Surrogate-model predictions

cubic MnO(100)/trigonal SrMg2N2(0001) interface | surrogate r2SCAN+rVV10 | work of separation (WoS): 1.5 J m-2
Pnma MoGe2(001) on Fm-3m AcH2(111) | surrogate r2SCAN+rVV10 | work of separation (WoS): 2.1 J m-2
hexagonal LaZn5(0001)/orthorhombic Cu3Sn(100) interface | surrogate r2SCAN+rVV10 | work of separation (WoS): 2.6 J m-2
cubic ZrMo2(100)/cubic PdAs2(100) interface | surrogate r2SCAN+rVV10 | work of separation (WoS): 3.8 J m-2
cubic YH2(111)/cubic YbIn(111) interface | surrogate r2SCAN+rVV10 | work of separation (WoS): 1.6 J m-2
cubic Pt(110)/orthorhombic Ag2SO4(011) interface | surrogate r2SCAN+rVV10 (remark: this method failed a lab check: work of separation) | work of separation (WoS): 1.7 J m-2
P41212 TeO2(110) on R-3m RbLuS2(0001) | surrogate r2SCAN+rVV10 | work of separation (WoS): 1 J m-2
hexagonal Mg(10-11)/cubic PbSe(100) interface | surrogate r2SCAN+rVV10 (remark: this method failed a lab check: work of separation) | work of separation (WoS): 1 J m-2
Fm-3m K2Se(111) on Fdd2 PtF4(010) | surrogate r2SCAN+rVV10 | work of separation (WoS): 1.8 J m-2
cubic NiSi2(110)/cubic MgAg(110) interface | surrogate r2SCAN+rVV10 | work of separation (WoS): 1.9 J m-2
tetragonal Cr5B3(001)/tetragonal LaCuOS(102) interface | surrogate r2SCAN+rVV10 (remark: this method failed a lab check: work of separation) | work of separation (WoS): 2.3 J m-2
orthorhombic Ga(001)/trigonal BaMg2P2(0001) interface | surrogate r2SCAN+rVV10 (remark: this method failed a lab check: work of separation) | work of separation (WoS): 1.3 J m-2
Ima2 Ba2In2O5(100) on F-43m InP(100) | surrogate r2SCAN+rVV10 | work of separation (WoS): 3.9 J m-2
Mg(0001)/CeO2(110) (fluorite structure) | surrogate r2SCAN+rVV10 (remark: this method failed a lab check: a work of adhesion's change between two substrates) | interfacial cleavage energy: 1.8 J m-2
TaN(10-11) (P-6m2)/cubic GaSb(111)A interface | surrogate r2SCAN+rVV10 (remark: this method failed a lab check: work of separation) | work of separation (WoS): 2.6 J m-2
R-3m Cs2O(0001) on F-43m GaSb(110) | surrogate r2SCAN+rVV10 | work of separation (WoS): 0.3 J m-2
cubic HoTl(110)/cubic SrPd2(100) interface | surrogate r2SCAN+rVV10 | work of separation (WoS): 2.5 J m-2
tetragonal W5Si3(101)/rhombohedral TeO3(01-12) interface | surrogate r2SCAN+rVV10 (remark: this method failed a lab check: work of separation) | work of separation (WoS): 5.9 J m-2
I4/m Nb5Te4(100) on P-4m2 InGaSb2(100) [zincblende (110)] | surrogate r2SCAN+rVV10 (remark: this method failed a lab check: work of separation) | work of separation (WoS): 0.3 J m-2
hexagonal Sr(10-11)/orthorhombic V3B4(001) interface | surrogate r2SCAN+rVV10 | work of separation (WoS): 1.5 J m-2
hexagonal Pt2B(0001)/orthorhombic ZrSi2(010) interface | surrogate r2SCAN+rVV10 | work of separation (WoS): 4.1 J m-2
orthorhombic PtSi(100)/tetragonal TaO2(101) interface | surrogate r2SCAN+rVV10 | work of separation (WoS): 2.1 J m-2
P4/nmm InBi(001) on Pm-3m FeNi3(110) | surrogate r2SCAN+rVV10 | work of separation (WoS): 1.9 J m-2
I4/mmm NbGa3(101) on P-3m1 Ta2C(10-10) | surrogate r2SCAN+rVV10 | work of separation (WoS): 4.7 J m-2